Surrogate-model predictions

## trigonal Sc₂C(011̄1) with a face-centered cubic Pt(110) overlayer
ML-predicted r2SCAN+rVV10 results
interfacial work of separation: 4.4 J m-2

## cubic Si(110) with a face-centered cubic Rh(110) overlayer
ML-predicted r2SCAN+rVV10 results
remark: this method failed a lab check: work of separation
interfacial work of separation: 5.4 J m-2